{"compound": "amorphous SiMgOxNy (Si:Mg = 79:21, O:N = 60:40)", "method": "ML-r2SCAN", "remark": "a learned potential made the glass", "energy of formation (E_form) [eV atom⁻¹]": -2.10}
{"compound": "amorphous Ge₆₂S₂₃Se₃Si₁₂", "method": "ML-r2SCAN+D3", "remark": "a learned potential made the glass", "energy of formation (E_form) [eV atom⁻¹]": -0.11}
{"compound": "amorphous Mg₀.₅₉Si₀.₂₅Al₀.₁₆O₁.₃₃", "method": "ML-r2SCAN", "remark": "a learned potential made the glass", "energy of formation (E_form) [eV atom⁻¹]": -2.94}
{"compound": "amorphous SiMgOxNy (Si:Mg = 51:49, O:N = 60:40)", "method": "ML-r2SCAN", "remark": "a learned potential made the glass", "energy of formation (E_form) [eV atom⁻¹]": -2.14}
{"compound": "amorphous TaSiLaOxNy (Ta:Si:La = 62:31:7, O:N = 60:40)", "method": "ML-r2SCAN", "remark": "a learned potential made the glass", "energy of formation (E_form) [eV atom⁻¹]": -2.15}
{"compound": "amorphous Ga₁₉Ge₂₂S₅₉", "method": "ML-r2SCAN+D3", "remark": "a learned potential made the glass", "energy of formation (E_form) [eV atom⁻¹]": -0.46}
{"compound": "amorphous Se₁₄Si₂₉Te₅₇", "method": "ML-r2SCAN+D3", "remark": "a learned potential made the glass", "energy of formation (E_form) [eV atom⁻¹]": -0.05}
{"compound": "amorphous Sb9Te5Se86", "method": "ML-r2SCAN+D3", "remark": "a learned potential made the glass", "energy of formation (E_form) [eV atom⁻¹]": 0.05}
{"compound": "amorphous Si54Y42Al4 oxynitride with 30% N", "method": "ML-r2SCAN", "remark": "a learned potential made the glass", "energy of formation (E_form) [eV atom⁻¹]": -2.71}
{"compound": "amorphous Si₀.₄₅Y₀.₂₅Ta₀.₁₇Sc₀.₁₃O₁.₈₉₅", "method": "ML-r2SCAN", "remark": "a learned potential made the glass", "energy of formation (E_form) [eV atom⁻¹]": -3.24}
{"compound": "amorphous Sb₁₃Se₇₂Si₁₅", "method": "ML-r2SCAN+D3", "remark": "a learned potential made the glass", "energy of formation (E_form) [eV atom⁻¹]": -0.22}
{"compound": "amorphous SiMgOxNy (Si:Mg = 88:12, O:N = 73:27)", "method": "ML-r2SCAN", "remark": "a learned potential made the glass", "energy of formation (E_form) [eV atom⁻¹]": -2.32}
{"compound": "amorphous AlSiOxNy (Al:Si = 71:29, O:N = 80:20)", "method": "ML-r2SCAN", "remark": "a learned potential made the glass", "energy of formation (E_form) [eV atom⁻¹]": -2.63}
{"compound": "amorphous Se₅₇Si₉Te₃₄", "method": "ML-r2SCAN+D3", "remark": "a learned potential made the glass", "energy of formation (E_form) [eV atom⁻¹]": -0.06}
{"compound": "amorphous Ge27Si7As45Te21", "method": "ML-r2SCAN+D3", "remark": "a learned potential made the glass", "energy of formation (E_form) [eV atom⁻¹]": 0.06}
{"compound": "amorphous S₅Sb₃₆Se₃₅Si₂₄", "method": "ML-r2SCAN+D3", "remark": "a learned potential made the glass", "energy of formation (E_form) [eV atom⁻¹]": -0.13}
{"compound": "amorphous Ge₁₂S₈₈", "method": "ML-r2SCAN+D3", "remark": "a learned potential made the glass", "energy of formation (E_form) [eV atom⁻¹]": -0.06}
{"compound": "amorphous Ge22Si36Te36Se6", "method": "ML-r2SCAN+D3", "remark": "a learned potential made the glass", "energy of formation (E_form) [eV atom⁻¹]": 0.03}
{"compound": "amorphous Si₀.₅₈Mg₀.₂₇La₀.₁₅O₁.₆₅₅", "method": "ML-r2SCAN", "remark": "a learned potential made the glass", "energy of formation (E_form) [eV atom⁻¹]": -3.07}
{"compound": "amorphous Se₇₁Si₂₉", "method": "ML-r2SCAN+D3", "remark": "a learned potential made the glass", "energy of formation (E_form) [eV atom⁻¹]": -0.35}
{"compound": "amorphous As₂₁Se₄Si₁₁Te₆₄", "method": "ML-r2SCAN+D3", "remark": "a learned potential made the glass", "energy of formation (E_form) [eV atom⁻¹]": 0.06}
{"compound": "amorphous ScSiGaYOxNy (Sc:Si:Ga:Y = 51:19:17:13, O:N = 83:17)", "method": "ML-r2SCAN", "remark": "a learned potential made the glass", "energy of formation (E_form) [eV atom⁻¹]": -2.95}
{"compound": "amorphous La₀.₃₈Si₀.₃₂Ta₀.₃O₁.₉₆", "method": "ML-r2SCAN", "remark": "a learned potential made the glass", "energy of formation (E_form) [eV atom⁻¹]": -3.27}
{"compound": "amorphous As₁₆S₈₄", "method": "ML-r2SCAN+D3", "remark": "a learned potential made the glass", "energy of formation (E_form) [eV atom⁻¹]": 0.02}